Crystal & Symmetry & Functional & Reflectance (650 nm) [%] \\
\hline
Ca8Co3HgPt3Au & P63mc & ML-DFT-r2SCAN & 55.5 \\
iron rhodium telluride (FeRh$_{2}$Te$_{4}$) & P4$_{1}$22 & ML-r2SCAN+rVV10 & 48.6 \\
YTiCu5 & P4/mmm & ML-DFT-r2SCAN & 53.3 \\
scandium yttrium magnesium nitride (ScY$_{2}$MgN) & P4/mmm & ML-DFT-r2SCAN & 43.6 \\